These calculated values have been blurred a little, so none is exact

compound	case	functional	association energy for N_O(+2) + Ta_Hf(+1) → N_O–Ta_Hf(+3) [eV]
monoclinic HfO2	nitrogen in place of one oxygen atom paired with tantalum replacing a hafnium atom	approximate HSE06	-0.47